# Estimates from a network trained on simulations

ErLaLiTe3 in No. 63; ML-GW (G0W0@r2SCAN) (remark: 4f levels left out); predicted energy gap: 0.41 eV